compound  symmetry  system  theory  remark  result
MgBe10C4N2  R-3m  -  ML-DFT (r2SCAN)  -  average electron effective mass 0.43 m₀
Hg2VO3  P-1  -  ML-DFT (r2SCAN)  -  ε∞ (r2SCAN) 7.94
CuMg2TeO6  P1  -  ML-r²SCAN+rVV10  -  bulk modulus 145 GPa
tetragonal K2HgO2 (110) on an orthorhombic LiC (011) substrate  -  -  ML-r²SCAN+rVV10 with HSE06 band edges  -  VBO (K2HgO2 relative to LiC) 0.56 eV
two-layer Au2Se5  -  -  ML-r²SCAN+rVV10  this method failed a lab check  W_sep 0.336 J m-2
CuZnAl4  I4_1/amd  (101) surface  ML-DFT (r2SCAN)  -  E_surf 1.29 J m-2
Li3Fe(O2)3  P6_322  -  ML-r²SCAN+U  -  rigidity modulus 45.4 GPa
Sc8Co3Pd2Ru3  Pm  -  ML-DFT (r2SCAN)  -  heat of formation -0.53 eV per atom